Estimates from a network trained on simulations (not calculations).

Ge channel with an a-Al2Hf2O7 dielectric | ML-r2SCAN with hybrid band edges (remark: a learned potential made the glass; this method failed a lab check) | CBO (Al2Hf2O7 minus Ge) 2.89 eV
monolayer antimonene on Ru(11-20) | ML-r2SCAN+rVV10 with HSE06 band edges (remark: this method failed a lab check) | φBn 1.01 eV
Si3Ge channel with an a-Lu0.6Hf0.4O1.24N0.31 dielectric | ML-r2SCAN with hybrid band edges (remark: a learned potential made the glass; this method failed a lab check) | CBO (Lu0.6Hf0.4O1.24N0.31 minus Si3Ge) 1.73 eV
chalcopyrite BeSnP2 | ML-HSE06, on the structure from r2SCAN | ε∞ (HSE06) 9.3
Cs1 P2 Rb1 Sn2(411) surface in No. 26 | ML-RPBE | energy of oxygen adsorption with the revised Perdew–Burke–Ernzerhof (RPBE) functional -0.15 eV
Ag3 Mg1 Sc4 in No. 123 | ML-DFT (r2SCAN) | compression modulus 76 GPa
Ti5Si5Mo2O12 in C2/m | ML-DFT (r2SCAN) | G 93 GPa
Ba1 F2 N6 Sr1 Th4 in No. 1 | ML-hybrid DFT (HSE06) | estimated band gap 2.42 eV